The following values are all machine-learning estimates of the named functional's results, rather than calculations or measurements. Some random noise has been added.

System: the defect in Ge made by adding an extra Al atom between lattice sites to the vacancy-centred Te3V cluster; functional: ML-HSE06; interstitial detachment energy (cost of moving the added interstitial far from the cluster, all species neutral): 1.6 eV.
The energy of segregation (dopant at the optimal interface site minus dopant in the semiconductor) obtained with ML-r2SCAN for the Hf3Si2/Si(001) heterointerface hosting the S_i defect (remark: an idealized interface) is -1.6 eV.
The ML-r2SCAN+rVV10 prediction for the relaxed adhesion energy (work per area to split the interface, minimized over which surface keeps the impurity) of the Cu(111)-on-Zr-ended aluminium diboride-type ZrB2(0001) interface carrying 0.17 ML of C (remark: this method has passed no lab check, and failed one on pairs that react) is 4.1 J/m2.
ML-r2SCAN puts the minimum segregation energy (interface minus semiconductor interior, at the most favourable site) for Mo at an interstitial site sitting between the NbGe2 film and the Si(110) surface (remark: an idealized interface) at -2.2 eV.
When the first-neighbour pair formed by one Pt atom in place of a host Si atom and a single Hf atom replacing Si in SiGe, ordered as zinc blende (the real alloy is random) is treated with ML-HSE06, the neutral-pair binding energy is 0.49 eV.
The ML-r2SCAN value of the interface segregation energy (referenced to the dopant inside the semiconductor, negative if the best interface site attracts it) for Cr at an interstitial site at the SiGe(110) face beneath a layer of V (bcc) (remark: an idealized interface) is -2.60 eV.
Result for the Be-on-Si substitution at the boundary between Si(001) and a film of AuAl2 (remark: an idealized interface), ML-r2SCAN level, solute segregation energy (energy with the dopant at its preferred interface site less that with it in the semiconductor): -1.45 eV.
Going by ML-HSE06, the interstitial binding energy (relative to the existing neutral cluster and a distant neutral interstitial, positive if bound) for a single Pt interstitial attached to a vacancy whose nearest neighbours include three Bi in silicon should be about 1.2 eV.
If ML-r2SCAN+rVV10 is used for an interface holding 1/2 ML of F between Ru(0001) and MgO(110) (rock salt structure) (remark: this method failed a lab check: a work of adhesion's change between two substrates), the resulting separation energy per unit area (after relaxation, impurity kept on the side that minimizes the energy) is 2.56 J/m².
